Machine-learning estimates, not calculations

* rhombohedral Al2O3 (01-12)/rhombohedral SmSI (0001) junction: ML-estimated r2SCAN+rVV10 ideal work of separation 0.27 J m-2